Estimated by a model fitted to DFT

formula, space group, system, theory, remark, result
monoclinic ZrO2, P21/c, complex formed by a N interstitial defect and F at the O position (N_i–F_O), surrogate HSE06, shallow levels aren't counted, E(0/-) - E_VBM 3.23 eV
β-Ga2O3, -, complex formed by Sn at the Ga position and Nb at the Ga position (Sn_Ga–Nb_Ga), ML-predicted HSE06, -, association energy for neutral defects (energy released on pairing) 0.02 eV
tetragonal SnO, -, "diffusion of interstitial vanadium, net charge +5", surrogate r2SCAN, -, migration barrier 1.2 eV
wurtzite BeO, -, "diffusion of interstitial Cr, doubly positive", estimated r2SCAN, -, migration barrier 1.96 eV
ceria (CeO2), Fm-3m, P on O's site next to interstitial O, ML-predicted HSE06, shallow levels aren't counted, E(+/-) - E_VBM 2.53 eV
AlN, -, aluminum divacancy (Vac_Al–Vac_Al), surrogate HSE06, -, association energy for (Vac_Al-Vac_Al)²⁺ from Vac_Al⁺ + Vac_Al⁺ (energy released on pairing) 0.52 eV
4H-SiC, -, complex formed by a Cu interstitial defect and B at the C position (Cu_i–B_C), ML-estimated HSE06, shallow levels aren't counted, E(+/0) - E_VBM 0.26 eV
Si, -, complex formed by a Cl interstitial defect and a substitutional Ag atom (Cl_i–Ag_Si), ML-estimated HSE06, -, "association energy for p-type limit, E_F = E_v (energy released on pairing) 0.71 eV"
monoclinic HfO2, P21/c, Be on Hf's site next to N on O's site, ML-estimated HSE06, -, association energy for (Be_Hf-N_O)⁰ from Be_Hf²⁻ + N_O²⁺ (energy released on pairing) 2.54 eV
2H-MoS2, P63/mmc, complex formed by Ta at the Mo position and In at the Mo position (Ta_Mo–In_Mo), ML-predicted HSE06, shallow levels aren't counted, E(2-/3-) - E_VBM 0.88 eV
Ge, -, "Vac_Ge-mediated Li_Ge diffusion, singly positive", surrogate HSE06, -, migration barrier 1.02 eV
bulk 2H-WS2, -, "diffusion of interstitial Zr, net charge 0", ML-r2SCAN, -, migration barrier 1.59 eV